Approximate values from a learned model for materials that may not exist:

| Formula | Symmetry | Case | Theory | Result |
|---|---|---|---|---|
| AgNbMoO6 | P1, #1 | temp. 300 K | ML-r²SCAN | isotopically pure lattice thermal conductivity 1.8 W/(m K) |
| Sn2BeGeS4 | I-4, #82 | temperature: 300 | ML-r²SCAN | mean lattice thermal conductivity with one isotope of each element at 300 K by the Boltzmann equation in r2SCAN 1.5 W/(m K) |
| InAl(BO3)2 | R-3, #148 | temperature: 300 | ML-r²SCAN | mean lattice thermal conductivity with one isotope of each element at 300 K by the Boltzmann equation in r2SCAN 20 W/(m K) |
| ZnMnSnO4 | P1, #1 | temp. 300 K | ML-r²SCAN | isotopically pure lattice thermal conductivity 9 W/(m K) |
| BaCaBe4F12 | P-31m, #162 | temperature: 300 | ML-r²SCAN | mean lattice thermal conductivity with one isotope of each element at 300 K by the Boltzmann equation in r2SCAN 1.6 W/(m K) |
| La5Mo2O12 | P1, #1 | temp. 300 K | ML-r²SCAN+U | isotopically pure lattice thermal conductivity 4 W/(m K) |
| Al3FeSi8O22 | R3, #146 | - | ML-r²SCAN+rVV10 | mean lattice thermal conductivity with one isotope of each element at 300 K by the Boltzmann equation in r2SCAN 7 W/(m K) |
| BiTaS4 | I4_1/amd, #141 | - | ML-r²SCAN | mean lattice thermal conductivity with one isotope of each element at 300 K by the Boltzmann equation in r2SCAN 1.7 W/(m K) |
| NaSmSe2 | R-3m | at 300 K | ML-r²SCAN+rVV10 | isotopically pure lattice thermal conductivity 3 W/(m K) |
| Be4Zn2Ga2As4S3 | R3m, #160 | temp. 300 K | ML-r²SCAN | isotopically pure lattice thermal conductivity 21 W/(m K) |
| Li4BaAl2P4 | Immm, #71 | - | ML-r²SCAN | mean lattice thermal conductivity with one isotope of each element at 300 K by the Boltzmann equation in r2SCAN 3 W/(m K) |
| CuInSnSe4 | I-4, #82 | temp. 300 K | ML-r²SCAN+rVV10 | isotopically pure lattice thermal conductivity 5 W/(m K) |
| Cs5Nb5Si2Ge3S25 | P-1, #2 | - | ML-r²SCAN+rVV10 | mean lattice thermal conductivity with one isotope of each element at 300 K by the Boltzmann equation in r2SCAN 0.5 W/(m K) |
| VS2Cl2 | P-1, #2 | - | ML-r²SCAN+rVV10 | mean lattice thermal conductivity with one isotope of each element at 300 K by the Boltzmann equation in r2SCAN 6 W/(m K) |
| ordered Cs1.5K0.5Te | P-4m2, #115 | temp. 300 K | ML-r²SCAN+rVV10 | isotopically pure lattice thermal conductivity 0.8 W/(m K) |
| K2InAlSe4 | I-4, #82 | - | ML-r²SCAN | mean lattice thermal conductivity with one isotope of each element at 300 K by the Boltzmann equation in r2SCAN 0.6 W/(m K) |
| RbAlGe7P2 | P2_1/m, #11 | temperature: 300 | ML-r²SCAN | mean lattice thermal conductivity with one isotope of each element at 300 K by the Boltzmann equation in r2SCAN 7 W/(m K) |
| HgIn4CaS8 | R3m | at 300 K | ML-r²SCAN | isotopically pure lattice thermal conductivity 1.3 W/(m K) |
| C17H18N2O3 | P-1, #2 | - | ML-r²SCAN | mean lattice thermal conductivity with one isotope of each element at 300 K by the Boltzmann equation in r2SCAN 1.6 W/(m K) |
| Sc2Sn3MoO12 | Cmmm, #65 | temperature: 300 | ML-r²SCAN | mean lattice thermal conductivity with one isotope of each element at 300 K by the Boltzmann equation in r2SCAN 14 W/(m K) |
| CaGaSiO4(OH) | P2_1/c, #14 | temp. 300 K | ML-r²SCAN | isotopically pure lattice thermal conductivity 6 W/(m K) |
| Rb4La5Pa2GaSe14 | P212121 | at 300 K | ML-r²SCAN+rVV10 | isotopically pure lattice thermal conductivity 0.7 W/(m K) |
| Lu2Pd2O7 | Fd-3m, #227 | temp. 300 K | ML-r²SCAN | isotopically pure lattice thermal conductivity 11 W/(m K) |
| Sr3BiB | Pnma | at 300 K | ML-r²SCAN+rVV10 | isotopically pure lattice thermal conductivity 1.1 W/(m K) |